Output of a DFT surrogate for real and hypothetical materials (not simulated directly):

Ca3Si2As4 (Imm2), (010) surface plane / ML-r2SCAN / tensile surface stress averaged over directions 0.67 N/m
ordered Sr3As1.5P0.5 (P21/c), (10-1) surface plane / ML-r2SCAN+rVV10 / tensile surface stress averaged over directions 0.22 N/m